Surrogate-model predictions

Crystal & Functional & Remark & Work of separation [J/m2] \\
\hline
tetragonal Hf3Si2(110) with a 3C-Ag(110) overlayer & ML-predicted r²SCAN+rVV10 & - & 3 \\
monoclinic ZrS3(001) with a D0a Cu3Al(100) overlayer & ML-predicted r²SCAN+rVV10 & this method failed a lab check: work of separation & 0.8 \\